Sn<sub>Sb</sub> in BiSb<sub>7</sub>Te<sub>12</sub> (#12) was studied in ML-DD-RSH-CAM (remark: further charges may be stable), where its (0/−) defect level above the top of the valence band equals 0.00 eV. a Ni<sub>3</sub>Ge contact to ZnSe(110) was studied in ML-r2SCAN with HSE06 band edges (remark: this method failed a lab check), where its Schottky barrier height for electrons equals 0.88 eV. amorphous Zr–Si–Sb (39 at.% Zr, 25 at.% Si and 36 at.% Sb) was studied in ML-r2SCAN+rVV10 (remark: a learned potential made the glass), where its elastic modulus equals 81 GPa. Within ML-r2SCAN with HSE06 band edges, Tb on Cd's site in CdMnSe2 (Pna21) (in the growth that favours it most) (remark: further charges may be stable) is found to have a defect formation energy E^f for a mid-gap Fermi level of 0.67 eV. the junction between In<sub>0.25</sub>Ga<sub>0.75</sub>As<sub>0.1875</sub>P<sub>0.8125</sub> and In<sub>0.25</sub>Al<sub>0.75</sub>As<sub>0.1875</sub>Sb<sub>0.8125</sub>, (001) orientation, at the in-plane lattice constant of GaAs was studied in ML-HSE06+SOC (remark: this method failed a lab check), where its barrier height for holes going from In<sub>0.25</sub>Ga<sub>0.75</sub>As<sub>0.1875</sub>P<sub>0.8125</sub> to In<sub>0.25</sub>Al<sub>0.75</sub>As<sub>0.1875</sub>Sb<sub>0.8125</sub> equals -1.05 eV. Within an ML model of the study of adsorption in HSE06 (starting from r2SCAN's structures), an Ac<sub>2</sub>H<sub>3</sub>As<sub>3</sub>O<sub>9</sub>(0 1 1) slab (#62) is found to have an adsorption energy E<sub>ads</sub> of CO calculated with the HSE06 hybrid functional of -0.11 eV. C<sub>7</sub>H<sub>8</sub>O<sub>9</sub>PbS (#2) was studied in ML-r2SCAN+rVV10, where its effective mass of electrons equals 5.0 m_e. a (101)-oriented AgPdIn₂Te₄ surface (I-42m, no. 121) was studied in ML-r2SCAN+rVV10, where its WF equals 4.99 eV. Rh(110)/WSSe monolayer (Se side down) was studied in ML-r2SCAN+rVV10, where its unrelaxed work of adhesion equals 1.41 J m⁻². Within ML-r2SCAN+rVV10, amorphous Si42Se32Al26 oxide (remark: a learned potential made the glass) is found to have a formation energy relative to the pure elements of -2.44 eV per atom. ordered AlSb<sub>0.25</sub>As<sub>0.5</sub>P<sub>0.25</sub> (#66) (T = 300 K) was studied in ML-r2SCAN meta-GGA, where its isotopically pure lattice thermal conductivity equals 27.8 W/mK. V<sub>14</sub>Ge<sub>15</sub>W<sub>21</sub> (#81) was studied in ML-r2SCAN meta-GGA, where its ρ(300 K) equals 57 μΩ cm. Within ML-r2SCAN with HSE06 band edges, N on O's site in GeSi2O6 (C2/c) (remark: further charges may be stable) is found to have a (+/0) defect level above the top of the valence band of 1.13 eV. Within ML-r2SCAN meta-GGA, Zr3Pd4Zn2 (C2/m) is found to have a shear modulus of 37.0 GPa. Within ML-r2SCAN meta-GGA, amorphous indium tin zinc oxide (In<sub>0.68</sub>Sn<sub>0.17</sub>Zn<sub>0.15</sub>O<sub>1.51</sub>) (remark: a learned potential made the glass) is found to have a low-frequency dielectric constant of 15.8. Within ML-r2SCAN+U, Sc and Mo on each other's sites in Sc2MoO5 (P1) (charge: 0) is found to have a formation energy of a close antisite pair of 0.42 eV. Co<sub>8</sub>Al<sub>7</sub>TcO<sub>16</sub> (#1) was studied in ML-r2SCAN meta-GGA, where its shear modulus equals 62 GPa. V<sub>N</sub>[0] in ZnTi<sub>4</sub>N<sub>6</sub> (#62) (N-rich) was studied in ML-r2SCAN+rVV10, where its energy of formation equals 1.22 eV. Within ML-r2SCAN+rVV10, a ScInSb<sub>2</sub>B<sub>3</sub>N<sub>3</sub>O<sub>6</sub>(0001) slab (#143) is found to have a γ<sub>surf</sub> of 0.12 J m⁻². amorphous Sb31P8S39Se22 was studied in ML-r2SCAN with HSE06's shift (remark: a learned potential made the glass; this method failed a lab check), where its estimated E<sub>Tauc</sub> equals 1.72 eV. Within ML-r2SCAN+rVV10, amorphous Si77Co9Fe7Bi7 oxide (remark: a learned potential made the glass) is found to have a dens. of 2.92 g cm⁻³. Within ML-r2SCAN with HSE06 band edges, a ScAl<sub>3</sub> contact to BeTe(110) (remark: this method failed a lab check) is found to have a Schottky barrier height for electrons of 1.56 eV. Within ML-r2SCAN+U, CoWO3(SeO4) (P21) is found to have an effective mass of electrons of 3.7 m_e. La2Cu2Ga3 (Cmcm) was studied in ML-r2SCAN meta-GGA, where its shear modulus equals 36.6 GPa. Within ML-r2SCAN meta-GGA, a Be<sub>3</sub>AlAsSe<sub>3</sub>(1 1 0) slab (#31) is found to have a γ<sub>surf</sub> of 0.49 J m⁻². The (011) surface of RaAs2O6 (Pbam) was studied in ML-r2SCAN+rVV10, where its γ<sub>surf</sub> equals 0.73 J m⁻². Within ML-r2SCAN meta-GGA, ZrIr<sub>4</sub>Si<sub>2</sub> (#62) is found to have an estimated electronic band gap of 0.00 eV. Fd-3m Si(111) on Fm-3m Rb2O(111) was studied in ML-r2SCAN+rVV10 with HSE06 band edges, where its barrier height for holes going from Si to Rb<sub>2</sub>O equals 0.16 eV. SrO(100)/GaAs(110) was studied in ML-r2SCAN+rVV10 (remark: this method failed a lab check), where its W<sub>sep</sub> equals 0.45 J m⁻². Within ML-r2SCAN meta-GGA, BaMnCoN2 (Pnma) is found to have an estimated electronic band gap of 0.00 eV. AgHf<sub>2</sub>(VO<sub>4</sub>)<sub>3</sub> (#167) was studied in ML-HSE06 hybrid DFT, where its electronic part of the relative permittivity (ε<sub>el</sub>) equals 3.75. F-43m CdS(100) on F-43m ErAuSn(110) was studied in ML-r2SCAN+rVV10 (remark: this method failed a lab check), where its W<sub>sep</sub> equals 1.72 J m⁻².